Surrogate-model predictions

Q: What does surrogate r2SCAN+rVV10 give for the ScTe (10-11)/hexagonal NbN (10-12) interface?
A: The interface separation energy is 2.39 J/m2.

Q: What does surrogate r2SCAN+rVV10 give for the KHoS2 (10-14)/Cu2HgSiTe4 (110) interface?
A: The interface separation energy is 0.48 J/m2.

Task: estimate the surrogate r2SCAN+rVV10 result for the NdGa2 (0001)/Cu2CdSiTe4 (110) interface (remark: this method failed a lab check: work of separation).
Answer: interface separation energy 1.94 J/m2

Task: estimate the surrogate r2SCAN+rVV10 result for the Fe (110)/ZrC (100) interface.
Answer: interface separation energy 3.07 J/m2

Q: What does surrogate r2SCAN+rVV10 give for the BaSe (100)/CaCrO4 (101) interface?
A: The interface separation energy is 0.6 J/m2.

Task: estimate the surrogate r2SCAN+rVV10 result for Pnma Co2Si(001) on P42/nmc ZrO2(001) (remark: this method failed a lab check: work of separation).
Answer: interface separation energy 1.42 J/m2

Task: estimate the surrogate r2SCAN+rVV10 result for I4/mcm CoSn2(110) on Im-3m Ta(110).
Answer: interface separation energy 3.46 J/m2

Task: estimate the surrogate r2SCAN+rVV10 result for the Sr (111)/ZrO2-terminated BaZrO3 (001) (cubic perovskite structure) interface (remark: this method failed a lab check: a work of adhesion's change between two substrates).
Answer: work of interfacial separation per unit area 1.18 J/m2

Task: estimate the surrogate r2SCAN+rVV10 result for the ScSe (100)/PdAs2 (100) interface.
Answer: interface separation energy 1.77 J/m2

Q: What does surrogate r2SCAN+rVV10 give for the hexagonal CuAlO2 (10-10)/KMgF3 (100) interface?
A: The interface separation energy is 0.49 J/m2.

Q: What does surrogate r2SCAN+rVV10 give for Mg(0001) on HfO2(110) (polar orthorhombic hafnia structure) (remark: this method failed a lab check: a work of adhesion's change between two substrates)?
A: The work of interfacial separation per unit area is 1.18 J/m2.

Task: estimate the surrogate r2SCAN+rVV10 result for the Fe3Al (111)/Rb2TeCl6 (111) interface (remark: this method failed a lab check: work of separation).
Answer: interface separation energy 1.21 J/m2